Estimated by a model fitted to DFT

crystal & space group & system & method & remark & result \\
\hline
silicon-I & - & chlorine–iron complex (Cl_Si–Fe_i) & ML-predicted HSE & shallow levels aren't counted & (+2/+1) CTL below the CBM 0.78 eV \\
α-aluminium oxide & - & tantalum substituting for aluminum paired with a vanadium interstitial & ML-predicted HSE & shallow levels aren't counted & (+1/0) CTL below the CBM 2.13 eV \\
cubic indium sesquioxide & - & hafnium–tellurium complex (Hf_In–Te_O) & ML-HSE & shallow levels aren't counted & (+3/+1) CTL below the CBM 1.59 eV \\
HZO & Pc, monoclinic & titanium–tungsten complex (Ti_Hf–W_Hf), atomically ordered alloy & surrogate HSE & shallow levels aren't counted & (+4/+3) CTL below the CBM 5.36 eV \\
low quartz (silicon dioxide) & - & beryllium–sulfur complex (Be_Si–S_O) & ML-HSE & shallow levels aren't counted & (+3/+2) CTL below the CBM 7.13 eV \\
cubic scandium(III) oxide & - & missing oxygen atom paired with a vanadium interstitial & ML-predicted HSE & shallow levels aren't counted & (-1/-2) CTL below the CBM 0.06 eV \\
m-hafnium dioxide & - & iron–lithium complex (Fe_i–Li_i) & estimated HSE & shallow levels aren't counted & (+1/-1) CTL below the CBM 0.5 eV \\
rutile SnO2 & P42/mnm & Fe on Sn's site next to La on Sn's site & ML-HSE & shallow levels aren't counted & (+2/+1) CTL below the CBM 2.79 eV \\
anatase (titania) & - & carbon–potassium complex (C_Ti–K_i) & ML-estimated HSE & shallow levels aren't counted & (+2/+1) CTL below the CBM 2.94 eV \\
h-BN & P63/mmc & Mo on B's site next to interstitial Li & ML-estimated HSE & shallow levels aren't counted & (+3/+2) CTL below the CBM 5.03 eV \\
cubic cerium(IV) oxide & - & silicon–yttrium complex (Si_O–Y_Ce) & ML-HSE & shallow levels aren't counted & (-1/-2) CTL below the CBM 0.63 eV \\